Formula  Symmetry  System  Theory  Change in total cell magnetization due to one vacancy [Bohr magnetons]
trigonal WHf₂C₃  P-3m1  neutral carbon vacancy  ML-DFT-r2SCAN  0.004
triclinic NiMnZr₈N₃O₃  P-1  neutral nickel vacancy  ML-DFT-r2SCAN  0.018
tetragonal HgNa₂O₂  P4₃2₁2  neutral oxygen vacancy  ML-DFT-r2SCAN  -0.002
monoclinic TaCa₂N₃  C2/c  neutral nitrogen vacancy  ML-DFT-r2SCAN  0.898
tetragonal Zn₃AgY₄  P4/mmm  neutral yttrium vacancy  ML-DFT-r2SCAN  0.002
monoclinic NaGeSbTe₃  C2/m  neutral tellurium vacancy  ML-r2SCAN+rVV10  0.000
BaLiScTe3  Cmcm  neutral Li vacancy  ML-r2SCAN+rVV10  0.008
rhombohedral Ga₂Cd₃Se₆  R3  neutral cadmium vacancy  ML-DFT-r2SCAN  0.002
rhombohedral Al₂Cd₃Se₆  R3  neutral selenium vacancy  ML-r2SCAN+rVV10  -0.002
tetragonal ZnLa₆N₂  I4/mmm  neutral nitrogen vacancy  ML-DFT-r2SCAN  0.004
cubic NaTeO₃  Im-3  neutral oxygen vacancy  ML-DFT-r2SCAN  -0.001
orthorhombic TiPbO₄  Pbam  neutral oxygen vacancy  ML-DFT-r2SCAN  0.000
orthorhombic Ga₇AgSr₂  Amm2  neutral gallium vacancy  ML-r2SCAN+rVV10  0.000
rhombohedral Rh₂Al₂ThS₈  R-3  neutral rhodium vacancy  ML-r2SCAN+rVV10  0.999
monoclinic Mg₂Ca₂Li₂SiTe₃  Pm  neutral tellurium vacancy  ML-DFT-r2SCAN  0.000
monoclinic ZrCuCsS₃  Pm  neutral copper vacancy  ML-DFT-r2SCAN  0.000
Pb2HfS6  P42/mnm  neutral S vacancy  ML-DFT-r2SCAN  -0.001
monoclinic SnMgCu₂TeS₃  Cm  neutral copper vacancy  ML-DFT-r2SCAN  0.001
hexagonal Sn₃CuLu₃CaSi₄  P6₃/mmc  neutral copper vacancy  ML-DFT-r2SCAN  -0.001
trigonal Ir₃Si₂  P-3m1  neutral iridium vacancy  ML-DFT-r2SCAN  -0.001
cubic AlCuIrTi  F-43m  neutral titanium vacancy  ML-DFT-r2SCAN  0.000
rhombohedral AgSbSe₂  R-3  neutral antimony vacancy  ML-r2SCAN+rVV10  0.787
ZnNiAl  Cmcm  neutral Ni vacancy  ML-DFT-r2SCAN  0.001
orthorhombic Pa₂LuO₆  Immm  neutral oxygen vacancy  ML-DFT-r2SCAN  0.080